Within ML-r2SCAN meta-GGA, CaSn₅Zn in P4/mmm, no. 123 is found to have a free-carrier plasma frequency of 6.0 eV.
Within ML-r2SCAN meta-GGA, BInZn₂ in Cmc2₁, no. 36 is found to have a free-carrier plasma frequency of 5.7 eV.
Within ML-r2SCAN meta-GGA, As₆Au₂Ba₂BiSb in P2₁/m, no. 11 is found to have a free-carrier plasma frequency of 2.6 eV.
MgPd₆Sb₂ in P6̄2m, no. 189 was studied in ML-r2SCAN meta-GGA, where its free-carrier plasma frequency equals 4.4 eV.
Within ML-r2SCAN meta-GGA, CoFeSiV in F4̄3m, no. 216 is found to have a free-carrier plasma frequency of 1.9 eV.
Ca₂InSn₃ in Cmmm, no. 65 was studied in ML-r2SCAN meta-GGA, where its free-carrier plasma frequency equals 6.1 eV.
PtRh₃Ta₃ in I4/mmm, no. 139 was studied in ML-r2SCAN meta-GGA, where its free-carrier plasma frequency equals 4.4 eV.
Cu₄Pd₅Pt in P4/mmm, no. 123 was studied in ML-r2SCAN meta-GGA, where its free-carrier plasma frequency equals 5.5 eV.
RbPd5Sb3 in Pmm2 was studied in ML-r2SCAN meta-GGA, where its free-carrier plasma frequency equals 3.2 eV.
As3Ru4Rh3W2 in I-4m2 was studied in ML-r2SCAN meta-GGA, where its free-carrier plasma frequency equals 3.3 eV.
Within ML-r2SCAN meta-GGA, Fe₃O₇TbYb in I4̄m2, no. 119 is found to have a free-carrier plasma frequency of 1.1 eV.
Within ML-r2SCAN meta-GGA, Pb3ZnB in R-3m is found to have a r2SCAN plasma frequency of 5.4 eV.
CaGe₄Ir₄Li in P4/mmm, no. 123 was studied in ML-r2SCAN meta-GGA, where its free-carrier plasma frequency equals 4.0 eV.
Ag₂Y₃Zn₄ in C2/m, no. 12 was studied in ML-r2SCAN meta-GGA, where its free-carrier plasma frequency equals 4.4 eV.
Within ML-r2SCAN meta-GGA, BaAg2Al in R-3m is found to have a free-carrier plasma frequency of 5.1 eV.
Within ML-r2SCAN meta-GGA, Ti2Nb4Se3S6 in P-6 is found to have a free-carrier plasma frequency of 0.6 eV.
LaCu2Sb4Rh4 in P3 was studied in ML-r2SCAN meta-GGA, where its free-carrier plasma frequency equals 2.7 eV.
Within ML-r2SCAN meta-GGA, CCuMnSr₂ in P4/mmm, no. 123 is found to have a free-carrier plasma frequency of 2.6 eV.
Within ML-r2SCAN meta-GGA, Nb3Rh12Al in P4/mmm is found to have a free-carrier plasma frequency of 4.7 eV.
Ca₂CuPd₂ in C2/c, no. 15 was studied in ML-r2SCAN meta-GGA, where its free-carrier plasma frequency equals 3.9 eV.
CoFe₃Ga₁₀Pd₂Sr₂ in P4/mmm, no. 123 was studied in ML-r2SCAN meta-GGA, where its free-carrier plasma frequency equals 2.7 eV.
Within ML-r2SCAN meta-GGA, Al₉La₃LiSc in P3m1, no. 156 is found to have a free-carrier plasma frequency of 2.7 eV.
Ta2CGe in P63/mmc was studied in ML-r2SCAN meta-GGA, where its free-carrier plasma frequency equals 5.0 eV.
Within ML-r2SCAN meta-GGA, Ga₃Y₄Zn in Pmm2, no. 25 is found to have a free-carrier plasma frequency of 2.9 eV.
Ba₂Ga₆ThZn₁₅ in I4̄m2, no. 119 was studied in ML-r2SCAN meta-GGA, where its free-carrier plasma frequency equals 3.7 eV.
Within ML-r2SCAN meta-GGA, AuGa₈ in I4/mmm, no. 139 is found to have a free-carrier plasma frequency of 9.4 eV.
Within ML-r2SCAN meta-GGA, CuGaNi₂ in P3̄m1, no. 164 is found to have a free-carrier plasma frequency of 5.9 eV.
Within ML-r2SCAN meta-GGA, ScTiFe2 in Cmcm is found to have a free-carrier plasma frequency of 3.4 eV.
Cu₂LaNi in R3m, no. 160 was studied in ML-r2SCAN meta-GGA, where its free-carrier plasma frequency equals 4.1 eV.
CaHf₄Pd in F4̄3m, no. 216 was studied in ML-r2SCAN meta-GGA, where its free-carrier plasma frequency equals 2.2 eV.
Within ML-r2SCAN meta-GGA, Al₉Ca₂Sr in P1̄, no. 2 is found to have a free-carrier plasma frequency of 4.0 eV.
Within ML-r2SCAN meta-GGA, AuCu₄Ge in Imma, no. 74 is found to have a free-carrier plasma frequency of 6.5 eV.